Estimated by a model fitted to DFT

ML-estimated r2SCAN+rVV10 gives fcc Pt (100)/hexagonal TaB2 (0001) a work of separation of 6.71 J m⁻². ML-estimated r2SCAN+rVV10 predicts that hexagonal NbSe2 (0001)/A15 Nb3Au (111) has a work of separation of 2.24 J m⁻². ML-estimated r2SCAN+rVV10 predicts that hexagonal VP (10-10)/cubic Nb3Al2C (100) has a work of separation of 3.17 J m⁻². ML-estimated r2SCAN+rVV10 gives CsCl-type HoHg (110)/zinc-blende ZnTe (110) (remark: this method failed a lab check: work of separation) a work of separation of 1.33 J m⁻². ML-estimated r2SCAN+rVV10 predicts that fcc Pt (100)/monoclinic Sr2Ru3O10 (100) has a work of separation of 1.55 J m⁻². ML-estimated r2SCAN+rVV10 predicts that monoclinic TaSe3 (001)/tetragonal Nb3Si2 (110) has a work of separation of 2.65 J m⁻². ML-estimated r2SCAN+rVV10 gives orthorhombic Mo2C (010)/M-LiTa3O8 (010) (remark: this method failed a lab check: work of separation) a work of separation of 2.93 J m⁻². ML-estimated r2SCAN+rVV10 predicts that Fm-3m Cu(110) on P63/mmc Pt2B(10-10) has a work of separation of 3.06 J m⁻². ML-estimated r2SCAN+rVV10 gives bcc Cr (110)/vacancy-ordered double perovskite Cs2ZrCl6 (110) (remark: this method failed a lab check: work of separation) a work of separation of 0.76 J m⁻². ML-estimated r2SCAN+rVV10 predicts that tetragonal GeO2 (101)/hexagonal BN (0001) has a work of separation of 0.38 J m⁻². ML-estimated r2SCAN+rVV10 gives rock-salt KI (110)/cubic ScF3 (110) a work of separation of 0.58 J m⁻². ML-estimated r2SCAN+rVV10 predicts that orthorhombic Fe3Al2Si4 (010)/cubic Ge (110) (remark: this method failed a lab check: work of separation) has a work of separation of 2.58 J m⁻². ML-estimated r2SCAN+rVV10 predicts that P6/mmm NbAu2(10-10) on R-3 La4Ti3O12(01-12) (remark: this method failed a lab check: work of separation) has a work of separation of 2.19 J m⁻². ML-estimated r2SCAN+rVV10 predicts that P-3m1 Sc2C(0001) on P-6m2 TaN(10-10) has a work of separation of 3.9 J m⁻². ML-estimated r2SCAN+rVV10 predicts that tetragonal BaNb7O9 (001)/CsCl-type YbIn (100) has a work of separation of 1.85 J m⁻². ML-estimated r2SCAN+rVV10 gives Hf(0001) on NbSi2(11−21) (C40 structure) (remark: this method has passed no lab check, and failed one on pairs that react) a work of separation of 4.16 J m⁻².